Output of a DFT surrogate for materials that may not exist (not calculations):

When Fe(110) on RuB2(210) (ruthenium diboride structure) is calculated with ML-r²SCAN+rVV10 (remark: this method failed a lab check), the work of separation W_sep is 4.14 J m-2.
We ran ML-r2SCAN on gold containing dissolved manganese at 850 kelvin and found that its Gibbs free energy of grain boundary segregation is -0.05 eV.
We ran ML-r²SCAN+rVV10 on bilayer RuSe3 (remark: this method failed a lab check) and found that its ideal work of separation is 0.444 J m-2.
When InP/Al0.875Ga0.125As0.8125P0.1875 on InP(110) is calculated with ML-HSE06 + SOC (remark: this method failed a lab check), the E_v(InP) - E_v(Al0.875Ga0.125As0.8125P0.1875) is -0.10 eV.
We ran ML-r2SCAN on La2GeCl2 (P1) and found that its bulk modulus is 38.2 GPa.
When a (001)-oriented surface of PtP2S6 (C2) is calculated with ML-r²SCAN+rVV10, the surface energy γ is 0.15 J m-2.
We ran ML-DD-RSH-CAM on a Li_N center in Li11N4H (P63mc) (remark: further charges may be stable) and found that its (+/0) thermodynamic transition level above the valence band edge is 2.49 eV.
We ran ML-r²SCAN+U on HgIn2O4 (Fd-3m) (remark: without LO-TO splitting) and found that its top zone-centre optical mode is 599 cm-1.